## SnBa2O3F2 in P3m1, no. 156
ML-DFT (r2SCAN) results
electronic dielectric constant: 3.2

## (10-12) SnHfFe surface in P63/mmc, no. 194
ML-DFT-PBEsol results
workfunction: 4.2 eV

## amorphous Y71Ti17Ta12 oxide
ML-r2SCAN with HSE06's shift results
remark: a learned potential made the glass; this method failed a lab check
estimated Tauc bandgap E_g: 4.6 eV

## GaAs/ZnSe0.6875Te0.3125 on In0.4375Ga0.5625P(001)
ML-HSE06 + SOC results
remark: this method failed a lab check
band offset CBM(ZnSe0.6875Te0.3125) − CBM(GaAs): 0.2 eV

## amorphous Zr0.44Y0.19Nb0.15B0.22 alloy
ML-DFT (r2SCAN) results
remark: a learned potential made the glass
ΔE_form: 0.0 eV/atom

## Pd(111) on Ta2B(101) (CuAl2 structure)
ML-r2SCAN+rVV10 results
remark: this method failed a lab check
reversible work per unit area to separate the interface into two free surfaces: 5.0 J/m^2

## C7H5GdCl2O2 in P-1, no. 2
ML-r2SCAN+rVV10 results
CBM effective mass: 18 m0

## amorphous Co0.82Zr0.09B0.09 alloy
ML-DFT (r2SCAN) results
remark: a learned potential made the glass; the modulus is about 15% above a fully relaxed glass's
tensile modulus: 150 GPa

## Sr6NiCu in P-31c, (10-12) surface
ML-DFT (r2SCAN) results
γ_surf: 0.4 J/m^2

## CaP4 in P21/c, no. 14
ML-r2SCAN+rVV10 results
enthalpy of formation: -0.6 eV/atom

## Lu4AsC2 in Cmcm, no. 63
ML-DFT (r2SCAN) results
enthalpy of formation: -0.9 eV/atom

## NaRbTe5 in Cm, no. 8, point defect V(Te)
ML-hybrid DFT (HSE06) results
remark: further charges may be stable
ε(0/-1) − E_v: 0.5 eV